Values estimated by a neural network for real and hypothetical materials (not first-principles results)

[ML-r2SCAN+rVV10] La3MoS6 (lanthanum molybdenum sulfide) (Pnnm, no. 58): valence-band hole effective mass = 1.69 mₑ
[ML-r2SCAN+U] Ca2Mn(BO3)2 (C2/m): valence-band hole effective mass = 7.8 mₑ
[ML-r2SCAN+rVV10] SrSc2Br6·8H2O (P21212): valence-band hole effective mass = 5.2 mₑ
[ML-r2SCAN+rVV10] Bi2O2(SO3) (Pnma): valence-band hole effective mass = 1.76 mₑ
[ML-r²SCAN] zinc dioxide (Pnnm, no. 58): valence-band hole effective mass = 1.06 mₑ
[ML-r2SCAN+rVV10] RbCd4AsP2 (P4/mmm, no. 123): valence-band hole effective mass = 0.56 mₑ
[ML-r2SCAN+U+rVV10] CuTaF8 (copper tantalum fluoride) (P2/c, no. 13): valence-band hole effective mass = 15.1 mₑ
[ML-r2SCAN+rVV10] H29C24ClO8 (Cm, no. 8): valence-band hole effective mass = 13.9 mₑ
[ML-r2SCAN+rVV10] C12H20Cl2N2OPt (P3m1, no. 156): valence-band hole effective mass = 14.8 mₑ
[ML-r²SCAN] CuMgP2O7 (P3m1, no. 156): valence-band hole effective mass = 6.9 mₑ
[ML-r²SCAN] LaAg3Se3 (R-3): valence-band hole effective mass = 0.87 mₑ
[ML-r²SCAN] calcium monophosphide (P42/mnm, no. 136): valence-band hole effective mass = 0.73 mₑ
[ML-r2SCAN+rVV10] RbBiS2 (rubidium bismuth sulfide) (P-1, no. 2): valence-band hole effective mass = 3.05 mₑ
[ML-r2SCAN+rVV10] C4H12I4PtS2 (P21/c, no. 14): valence-band hole effective mass = 2.60 mₑ
[ML-r2SCAN+U] CsNi3FeO8 (cesium nickel iron oxide) (R-3m, no. 166): valence-band hole effective mass = 3.9 mₑ
[ML-r²SCAN] Cs3Tl2HO4F2 (P1, no. 1): valence-band hole effective mass = 5.8 mₑ
[ML-r2SCAN+U] Ca2NiPrO6 (I4/m): valence-band hole effective mass = 2.99 mₑ
[ML-r2SCAN+U+rVV10] InCo2NiBr8 (indium cobalt nickel bromide) (R-3, no. 148): valence-band hole effective mass = 3.8 mₑ
[ML-r²SCAN] Ba2Sr2Nb2O9 (barium strontium niobium oxide) (P21/m, no. 11): valence-band hole effective mass = 6.0 mₑ
[ML-HSE06 with spin-orbit coupling where it matters, averaged at 300 K, over all directions] K2NaGa2SiSb3 (P1, no. 1): avg. m_h* at the HSE06 level = 0.46 mₑ
[ML-r2SCAN+U] ZnBe(PO4)(OH) (P2/c): valence-band hole effective mass = 4.1 mₑ
[ML-r2SCAN+rVV10] Rb2Si2SnGeO9 (P-1, no. 2): valence-band hole effective mass = 7.4 mₑ
[ML-r²SCAN] Ag2BaF4 (silver barium fluoride) (I4/mmm, no. 139): valence-band hole effective mass = 3.20 mₑ
[ML-r2SCAN+rVV10] rhenium nitride tetrachloride (I4, no. 79): valence-band hole effective mass = 6.7 mₑ
[ML-r²SCAN] rubidium tetrafluoroaluminate (P4/mmm, no. 123): valence-band hole effective mass = 4.8 mₑ
[ML-r2SCAN+rVV10] Cs3HIBr (P21/m): valence-band hole effective mass = 11.3 mₑ
[ML-r2SCAN+rVV10] CaZrSi2O7 (C2): valence-band hole effective mass = 3.16 mₑ
[ML-r2SCAN+rVV10] C5H5NO4S (P212121, no. 19): valence-band hole effective mass = 8.7 mₑ
[ML-r2SCAN+rVV10] LaTh2ON3 (R-3m, no. 166): valence-band hole effective mass = 1.22 mₑ
[ML-HSE06 with spin-orbit coupling where it matters, averaged at 300 K, over all directions] ZnAlON (C2221, no. 20): avg. m_h* at the HSE06 level = 1.42 mₑ
[ML-r2SCAN+rVV10] C2H8AuBrN4F2 (C2/c): valence-band hole effective mass = 1.77 mₑ
[ML-r2SCAN+rVV10] Sr6TeS5 (C2/m, no. 12): valence-band hole effective mass = 0.86 mₑ